Surrogate-model predictions

Q: What does ML-estimated HSE06 give for one B atom in place of a host Hf atom and Ba at a site normally held by Hf side by side in o-HfO2 [Pca21] (remark: shallow levels aren't counted)?
A: The (0/-1) level measured from the valence band maximum is 1.03 eV.

Q: What does ML-estimated r2SCAN give for Ti atom at an interstitial site with charge +1 in Si2N2O [Cmc21] (orthorhombic)?
A: The migration barrier is 0.78 eV.

Q: What does ML-estimated HSE06 give for substitutional O on the Si sublattice paired with substitutional Te on the C sublattice in 4H-SiC [P63mc]?
A: The binding energy with pair and constituents neutral is 3.62 eV.

Q: What does ML-estimated HSE06 give for C on the Ga sublattice immediately neighbouring a single Lu atom replacing Ga in wurtzite GaN (remark: shallow levels aren't counted)?
A: The energy of the +2/+1 transition above the valence band top is 0.35 eV.

Q: What does surrogate HSE06 give for interstitial manganese beside tungsten on the gallium site in beta-Ga2O3 [C2/m] (remark: shallow levels aren't counted)?
A: The transition level for +1/0 relative to the VBM is 3.49 eV.

Q: What does ML-predicted HSE06 give for a nearest-neighbor pair of a N atom at an interstitial site and C in place of one N atom in wurtzite AlN [P63mc] (remark: shallow levels aren't counted)?
A: The position of the 0/-1 level above the VBM is 3.58 eV.

Task: estimate the estimated r2SCAN result for Sb_i with charge +3 in Si [Fd-3m] (diamond-cubic).
Answer: activation energy for migration 1.51 eV

Task: estimate the ML-predicted HSE06 result for Sc on Zr's site next to Si on Hf's site in HfZrO4 [Pc] (an ordered alloy).
Answer: defect-pair binding energy for Sc_Zr(-1) + Si_Hf(0) → Sc_Zr–Si_Hf(-1) 0.2 eV

Task: estimate the estimated HSE06 result for As on the N sublattice in the first coordination shell of Sc occupying one Si site in beta-Si3N4 [P63/m] (remark: shallow levels aren't counted).
Answer: 0/-1 level below the conduction band minimum 3.52 eV

Task: estimate the estimated HSE06 result for an interstitial Cu atom directly beside an interstitial Be atom in low quartz (SiO2).
Answer: binding energy (positive if they attract) (Be_i(0) + Cu_i(-1) → Be_i–Cu_i(-1)) 0.76 eV

Q: What does ML-estimated HSE06 give for Hf on interstitial sites in charge state +4 in bixbyite Y2O3?
A: The hopping barrier for long-range diffusion is 2.04 eV.

Task: estimate the ML-HSE06 result for a vacant In site beside a Lu_In substitution in bixbyite In2O3 [Ia-3] (remark: shallow levels aren't counted).
Answer: transition level below conduction band (0/-3) 0.48 eV

Task: estimate the ML-HSE06 result for the H_i defect directly beside an interstitial Cr atom in corundum (Al2O3).
Answer: binding energy (positive if they attract) (Fermi level at the conduction band's bottom) 0.25 eV

Q: What does estimated HSE06 give for a complex of Se substituting for O and a H interstitial in MgO [Fm-3m] (remark: shallow levels aren't counted)?
A: The transition level for +2/+1 relative to the VBM is 0.52 eV.

Q: What does surrogate HSE06 give for Re at a W site paired with Ti substituting for W in 2H-WS2 [P63/mmc]?
A: The binding energy for Re_W(+1) + Ti_W(-2) → Re_W–Ti_W(-1) is 0.98 eV.

Q: What does ML-HSE06 give for the nearest-neighbour pair of one Co atom in an interstitial position and Sc occupying one Hf site in zircon-type HfSiO4 (remark: shallow levels aren't counted)?
A: The energy of the +2/+1 transition above the valence band top is 1.54 eV.